However they are worded, all statements below give machine-learned estimates of the named method's results, not calculations or measurements. Some random noise has been added.

The relaxed work of separation (impurity left on the energetically preferred surface) that ML-r2SCAN+rVV10 assigns to the Ru(0001)/rock salt-type SrO(110) junction incorporating an amount of Si equivalent to 0.83 ML (remark: this method failed a lab check: a work of adhesion's change between two substrates) is 2.2 J/m2.
The ML-HSE06 functional places the neutral-state binding energy for a pair of adjacent defects in germanium comprising one Mo atom in place of a host Ge atom and Pt at a site normally held by Ge at about 0.78 eV.
Estimated binding energy (energy released when two neutral defects form a neutral pair) for the Ag_i defect in the first coordination shell of substitutional Sc on the Sn site in litharge-type SnO (ML-HSE06): 0.3 eV.
Next is Au(001) on scheelite-type HfGeO4(001) with Ti at an areal density of 7.7 nm^-2 where the two meet (remark: this method failed a lab check: a work of adhesion's change between two substrates), where ML-r2SCAN+rVV10 puts the impurity-modified work of separation at 2.7 J/m2.
